Machine-learning estimates, not calculations

zinc-blende InP in F-43m, As on P's site next to Ga on In's site | ML-estimated DFT-HSE06 | E$_{b}$ for (As$_\text{P}$-Ga$_\text{In}$)$^{0}$ formed from As$_\text{P}^{0}$ + Ga$_\text{In}^{0}$ (positive = bound) 0.06 eV
wurtzite ZnO, Li$_\text{Zn}$-P$_\text{O}$ associate | ML-estimated DFT-HSE06 | E$_{b}$ for (Li$_\text{Zn}$-P$_\text{O}$)$^{2+}$ formed from Li$_\text{Zn}^{1-}$ + P$_\text{O}^{3+}$ (positive = bound) 2.57 eV
4H-SiC in P63mc, interstitial Co next to interstitial N | surrogate DFT-HSE06 | E$_{b}$ for Fermi energy at the valence band edge (positive = bound) 0.09 eV
beta-Ga$_{2}$O$_{3}$ in C2/m, #12, V$_\text{Ga}$-F$_\text{i}$ associate | ML-estimated DFT-HSE06 | E$_{b}$ for (V$_\text{Ga}$-F$_\text{i}$)$^{0}$ formed from V$_\text{Ga}^{1+}$ + F$_\text{i}^{1-}$ (positive = bound) 1.86 eV